Estimates for ideal, clean interfaces

{"compound": "cubic BeS(110)/orthorhombic Sr₂Nb₂O₇(010) junction", "method": "surrogate r2SCAN+rVV10", "interface separation energy [J m-2]": 0.3}
{"compound": "Fd-3m Lu2Sn2O7(110) on Pca21 HfO2(110)", "method": "surrogate r2SCAN+rVV10", "interface separation energy [J m-2]": 2.2}
{"compound": "cementite-type Cr₃C(010)/trigonal Ni₂In₃(0001) junction", "method": "surrogate r2SCAN+rVV10", "interface separation energy [J m-2]": 3.6}
{"compound": "P63/mmc Mo2GaC(0001) on Pm-3m FeRh(100)", "method": "surrogate r2SCAN+rVV10", "interface separation energy [J m-2]": 4.9}
{"compound": "F-43m CdTe(110) on P-4m2 CdZnTe2(112) [zincblende (110)]", "method": "surrogate r2SCAN+rVV10", "interface separation energy [J m-2]": 0.8}
{"compound": "tetragonal Zr₂Si(001)/cubic TiW(100) [bcc (100)] junction", "method": "surrogate r2SCAN+rVV10", "interface separation energy [J m-2]": 4.6}
{"compound": "I4/mmm MoSi2(001) on P-3m1 SrMg2Sb2(10-11)", "method": "surrogate r2SCAN+rVV10", "remark": "this method failed a lab check: work of separation", "interface separation energy [J m-2]": 1}
{"compound": "I23 Bi12GeO20(110) on R-3m KErTe2(10-11)", "method": "surrogate r2SCAN+rVV10", "interface separation energy [J m-2]": 0.7}
{"compound": "Hf(0001)/CeO₂(111) interface", "method": "surrogate r2SCAN+rVV10", "remark": "this method failed a lab check: a work of adhesion's change between two substrates", "work of interfacial separation per unit area [J m-2]": 3.4}
{"compound": "P-6m2 ZrTe(11-20) on P-3m1 SnS2(0001)", "method": "surrogate r2SCAN+rVV10", "remark": "this method failed a lab check: work of separation", "interface separation energy [J m-2]": 1.3}
{"compound": "orthorhombic ZrGe₂(021)/L21 Co₂FeAl(110) junction", "method": "surrogate r2SCAN+rVV10", "interface separation energy [J m-2]": 2.8}
{"compound": "P213 RhSi(100) on Immm Na2PtO2(001)", "method": "surrogate r2SCAN+rVV10", "remark": "this method failed a lab check: work of separation", "interface separation energy [J m-2]": 0.8}
{"compound": "tetragonal TiAlN₂(001) [rock salt (100)]/orthorhombic Bi₂SiO₅(110) junction", "method": "surrogate r2SCAN+rVV10", "remark": "this method failed a lab check: work of separation", "interface separation energy [J m-2]": 1.9}
{"compound": "Pm-3m YbHg(110) on Pm-3m SrHg(100)", "method": "surrogate r2SCAN+rVV10", "interface separation energy [J m-2]": 1.6}
{"compound": "orthorhombic Hf₃AlN(021)/fcc Cu(110) junction", "method": "surrogate r2SCAN+rVV10", "interface separation energy [J m-2]": 3.7}
{"compound": "F-43m ScPdSb(100) on Cmce Ba2PdF6(100)", "method": "surrogate r2SCAN+rVV10", "interface separation energy [J m-2]": 1.7}